ML-DFT-r2SCAN predicts that amorphous Pb51Fe37Te12 oxide (remark: a learned potential made the glass) has a static dielectric constant of 18.5.